ML-HSE06 hybrid DFT gives LiBiS2 [Cmme, orthorhombic] a predicted min. direct gap (incl. SOC) of 0.98 eV.